Learned estimates of DFT results for real and hypothetical materials.

fergusonite GdNbO4 (110)/zircon-type GdVO4 (110) by ML-r²SCAN+rVV10 with HSE06 band edges (remark: 4f levels left out) → VBO (GdNbO4 − GdVO4) 0.83 eV
cubic Xe (100)/hexagonal ZnO (11-20) by ML-r²SCAN+rVV10 with HSE06 band edges → VBO (Xe − ZnO) -1.51 eV
cubic AlP (110)/rock-salt PbPo (110) by ML-r²SCAN+rVV10 with HSE06 band edges → VBO (AlP − PbPo) -0.97 eV
tetragonal BiOF (001)/rhombohedral CdCN2 (01-12) by ML-r²SCAN+rVV10 with HSE06 band edges → VBO (BiOF − CdCN2) -2.12 eV
P21/c Ca3WO6(001) on R-3c TeO3(01-12) by ML-r²SCAN+rVV10 with HSE06 band edges → VBO (Ca3WO6 − TeO3) 0.87 eV
rock-salt CdO (100)/hexagonal In2Se3 (10-10) by ML-r²SCAN+rVV10 with HSE06 band edges → VBO (CdO − In2Se3) -0.57 eV
Fm-3m AgBr(100) on P-3m1 MgAl2C2(0001) by ML-r²SCAN+rVV10 with HSE06 band edges → VBO (AgBr − MgAl2C2) -1.07 eV
tetragonal ThOTe (001)/monoclinic Y2MoO6 (100) by ML-r²SCAN+rVV10 with HSE06 band edges → VBO (ThOTe − Y2MoO6) 1.84 eV
hexagonal InGaO3 (10-12)/cubic GaP (100) by ML-r²SCAN+rVV10 with HSE06 band edges → VBO (InGaO3 − GaP) -2.73 eV
Fm-3m MgSe(100) on Fd-3m MgAl2O4(110) by ML-r²SCAN+rVV10 with HSE06 band edges → VBO (MgSe − MgAl2O4) 2.76 eV
monoclinic Ga4GeO8 (20-1)/defect chalcopyrite ZnIn2Te4 (100) by ML-r²SCAN+rVV10 with HSE06 band edges → VBO (Ga4GeO8 − ZnIn2Te4) -3.54 eV
cubic BaZrO3 (110)/tetragonal Sr3Ti2O7 (001) by ML-r²SCAN+rVV10 with HSE06 band edges → VBO (BaZrO3 − Sr3Ti2O7) -0.92 eV
cubic ScPtSb (110)/cubic Cu3NbSe4 (110) by ML-r²SCAN+rVV10 with HSE06 band edges → VBO (ScPtSb − Cu3NbSe4) 1.47 eV
orthorhombic PdP2O6 (010)/cubic InP (110) by ML-r²SCAN+rVV10 with HSE06 band edges → VBO (PdP2O6 − InP) -1.78 eV
R3m InGaZnO4(11-20) on Fm-3m CaO(100) by ML-r²SCAN+rVV10 with HSE06 band edges → VBO (InGaZnO4 − CaO) -0.19 eV
R-3m Sr2NI(10-11) on R3m MoS2(0001) by ML-r²SCAN+rVV10 with HSE06 band edges → VBO (Sr2NI − MoS2) 0.47 eV
zinc-blende ZnTe (110)/cubic CdTe (111)B by ML-r²SCAN+rVV10 with HSE06 band edges → VBO (ZnTe − CdTe) 0.09 eV
hexagonal ZnS (10-10)/cubic PbTe (110) by ML-r²SCAN+rVV10 with HSE06 band edges → VBO (ZnS − PbTe) -1.32 eV
tetragonal PbClF (001)/cubic BaO (100) by ML-r²SCAN+rVV10 with HSE06 band edges → VBO (PbClF − BaO) -3.40 eV
orthorhombic YCuS2 (100)/cuprite Cu2O (110) by ML-r²SCAN+rVV10 with HSE06 band edges → VBO (YCuS2 − Cu2O) -0.47 eV
InSe (0001) (P6_3/mmc)/kesterite Cu2ZnSnS4 (001) by ML-r²SCAN+rVV10 with HSE06 band edges → VBO (InSe − Cu2ZnSnS4) -0.59 eV
P21/m In6S7(100) on I-4 ZnIn2Se4(100) by ML-r²SCAN+rVV10 with HSE06 band edges → VBO (In6S7 − ZnIn2Se4) 1.10 eV
hexagonal AlN (0001)B/cubic HfO2 (111), lattice match 2 by ML-r²SCAN+rVV10 with HSE06 band edges → VBO (AlN − HfO2) 0.37 eV
scheelite CaWO4 (001)/rhombohedral LaAlO3 (01-12) by ML-r²SCAN+rVV10 with HSE06 band edges → VBO (CaWO4 − LaAlO3) -2.23 eV